Properties predicted by machine learning (not first-principles results):

Calculations on the Sc self-interstitial in Na3ScBr6 (P-31c) (growth conditions giving the lowest defect formation energy) with ML-r2SCAN+rVV10 with HSE06 band edges (remark: further charges may be stable) yield a formation energy for EF in the middle of the band gap of -0.78 eV.
Calculations on F on O's site in Tb2Ti2O5S2 (I4/mmm) (in the growth that favours it most) with ML-r2SCAN with HSE06 band edges (remark: further charges may be stable) yield a formation energy for EF in the middle of the band gap of -0.26 eV.
With ML-r2SCAN+rVV10 with HSE06 band edges, we obtain for a Se substitutional on S in ordered AgAlTe1.5S0.5 (C2) (growth conditions giving the lowest defect formation energy) (remark: further charges may be stable) a formation energy for EF in the middle of the band gap of -0.01 eV.
With ML-r2SCAN with HSE06 band edges, we obtain for the Ba self-interstitial in Ba2Zr3O8 (C2/m) (growth conditions giving the lowest defect formation energy) (remark: further charges may be stable) a formation energy for EF in the middle of the band gap of -0.05 eV.
Calculations on a S vacancy in barium trisulfide (P-42_1m) (growth conditions giving the lowest defect formation energy) with ML-r2SCAN+rVV10 with HSE06 band edges (remark: further charges may be stable) yield a formation energy for EF in the middle of the band gap of 0.60 eV.
Calculations on a H interstitial defect in In2AlSb3 (Cmc2_1) with an ML model of the study of a defect (r2SCAN+rVV10, against HSE06's band edges) (remark: further charges may be stable) yield a defect formation energy for a midgap Fermi level, minimized over the allowed atomic chemical potentials of 1.73 eV.
Calculations on a Si substitutional on Al in ordered In0.25Al0.75P (P-43m) with an ML model of the study of a defect (r2SCAN, against HSE06's band edges) (remark: further charges may be stable) yield a defect formation energy for a midgap Fermi level, minimized over the allowed atomic chemical potentials of 0.06 eV.
With ML-r2SCAN with HSE06 band edges, we obtain for a H interstitial defect in magnesium dititanate (Cmcm) (growth conditions giving the lowest defect formation energy) (remark: further charges may be stable) a formation energy for EF in the middle of the band gap of -0.07 eV.
With ML-r2SCAN+rVV10 with HSE06 band edges, we obtain for F on Se's site in Ag2In2TeSe3 (C2) (in the growth that favours it most) (remark: further charges may be stable) a formation energy for EF in the middle of the band gap of 1.18 eV.
Calculations on Mg on Na's site in Na2HfSi2O7 (P-1) (in the growth that favours it most) with ML-r2SCAN with HSE06 band edges (remark: further charges may be stable) yield a formation energy for EF in the middle of the band gap of 0.07 eV.
Calculations on a U vacancy in Pb2CdUO6 (P2_1/c) (growth conditions giving the lowest defect formation energy) with ML-r2SCAN with HSE06 band edges (remark: further charges may be stable) yield a formation energy for EF in the middle of the band gap of 4.41 eV.
With ML-r2SCAN with HSE06 band edges, we obtain for a Sr substitutional on K in potassium hexafluoroantimonate (Pmc2_1) (growth conditions giving the lowest defect formation energy) (remark: further charges may be stable) a formation energy for EF in the middle of the band gap of -0.74 eV.
Calculations on a Tb substitutional on Li in lithium ditungstate (P-1) (growth conditions giving the lowest defect formation energy) with ML-r2SCAN with HSE06 band edges (remark: further charges may be stable) yield a formation energy for EF in the middle of the band gap of -0.19 eV.
Calculations on interstitial O in Ca5Ta4O15 (P-3m1) (in the growth that favours it most) with ML-r2SCAN with HSE06 band edges (remark: further charges may be stable) yield a formation energy for EF in the middle of the band gap of 1.86 eV.
Calculations on a F substitutional on Se in La2MgO2Se2 (P-4m2) with an ML model of the study of a defect (r2SCAN, against HSE06's band edges) (remark: further charges may be stable) yield a defect formation energy for a midgap Fermi level, minimized over the allowed atomic chemical potentials of 0.13 eV.
With ML-r2SCAN+rVV10 with HSE06 band edges, we obtain for Mn on Li's site in Li8CeS6 (R-3) (in the growth that favours it most) (remark: further charges may be stable) a formation energy for EF in the middle of the band gap of -0.01 eV.
Calculations on a Cu substitutional on Hg in ordered Hg0.75Zn0.25S (I-42m) (growth conditions giving the lowest defect formation energy) with ML-r2SCAN+rVV10 with HSE06 band edges (remark: further charges may be stable) yield a formation energy for EF in the middle of the band gap of 0.39 eV.
Calculations on Si vacancy in InSiTe3 (P-31m) (in the growth that favours it most) with ML-r2SCAN+rVV10 with HSE06 band edges (remark: further charges may be stable) yield a formation energy for EF in the middle of the band gap of 1.19 eV.
With ML-r2SCAN with HSE06 band edges, we obtain for an Al vacancy in Al2Zn2In3GaHgSe9 (P1) (growth conditions giving the lowest defect formation energy) (remark: further charges may be stable) a formation energy for EF in the middle of the band gap of 1.33 eV.
With ML-r2SCAN with HSE06 band edges, we obtain for a Mg substitutional on Ga in ordered In0.125Ga0.875As (F-43m) (growth conditions giving the lowest defect formation energy) (remark: further charges may be stable) a formation energy for EF in the middle of the band gap of 0.31 eV.
With ML-r2SCAN with HSE06 band edges, we obtain for a H interstitial defect in Cu2CdSnSe3S (Cm) (growth conditions giving the lowest defect formation energy) (remark: further charges may be stable) a formation energy for EF in the middle of the band gap of 1.28 eV.
With ML-r2SCAN+rVV10 with HSE06 band edges, we obtain for a F substitutional on Se in Zn3Te2Se (Cc) (growth conditions giving the lowest defect formation energy) (remark: further charges may be stable) a formation energy for EF in the middle of the band gap of 1.58 eV.
With ML-r2SCAN+rVV10 with HSE06 band edges, we obtain for interstitial H in SrAs (P-62m) (in the growth that favours it most) (remark: further charges may be stable) a formation energy for EF in the middle of the band gap of 0.61 eV.
Calculations on Ti on Ru's site in SrTiRuO5 (C2/c) (in the growth that favours it most) with ML-r2SCAN with HSE06 band edges (remark: further charges may be stable) yield a formation energy for EF in the middle of the band gap of 0.22 eV.